1. Ca<sub>2</sub>SiSn<sub>2</sub>O<sub>8</sub> (C222<sub>1</sub>): ML-r2SCAN vibrational free energy (200 K) 62 meV/atom
2. langasite-type La<sub>3</sub>Ga<sub>5</sub>HfO<sub>14</sub>: ML-r2SCAN vibrational free energy (200 K) 50 meV/atom
3. ZnMnCr4S8 (F-43m): ML-r2SCAN vibrational free energy (200 K) 33 meV/atom
4. Al<sub>2</sub>V<sub>2</sub>O<sub>7</sub> (C2/m): ML-r2SCAN+U vibrational free energy (200 K) 73 meV/atom